Throughout this document, values are a machine-learned model's estimates of what the named functional would produce, not calculations or measurements. Some random noise has been added.

The Eb for neutral defects (positive = bound) obtained with ML-estimated hybrid DFT (HSE06) for the complex formed by an interstitial ruthenium atom and a silicon-on-nitrogen substitution in wurtzite GaN is 3.3 eV.
ML-estimated hybrid DFT (HSE06) puts the binding energy of the complex for neutral pair from neutral constituents (energy cost of separating the pair) for the antimony-antimony pair (Sb$_\text{In}$–Sb$_\text{In}$) in cubic diindium trioxide at -0.31 eV.
Modelling B on Ge's site next to interstitial O in zinc-blende SiGe (F-43m, an ordered alloy) with ML-estimated hybrid DFT (HSE06), one finds that the binding energy (positive if they attract) (between neutral defects) is 1.0 eV.
Note that the ML-estimated DFT (r2SCAN) segregation energy (minimum dopant energy over interface sites minus its energy within the semiconductor) for an extra sodium atom between lattice sites where LaRh₂ meets Ge(110) (remark: an idealized interface) is about -1.24 eV.
What does ML-estimated hybrid DFT (HSE06) give for the binding energy (positive if they attract) (between neutral defects) of a pair made of Ge-site Zn and an Ag interstitial in zincblende Si0.5Ge0.5 (an ordered alloy)? 2.2 eV.
We consider the Ti–Na complex (Ti_Si–Na_i) in Si, for which the ML-estimated hybrid DFT (HSE06) binding energy (positive if they attract) (between neutral defects) is 0.8 eV.
Going by ML-estimated hybrid DFT (HSE06), the binding energy (positive if they attract) (between neutral defects) for silicon-site manganese complexed with ruthenium in an interstitial position in zinc-blende GeSi (#216, an ordered alloy) should be 2.1 eV.
For a system consisting of C(P)–Na(In) in ZB indium(III) phosphide, the ML-estimated hybrid DFT (HSE06) binding energy (isolated defects minus complex) for neutral pair from neutral constituents is 0.4 eV.
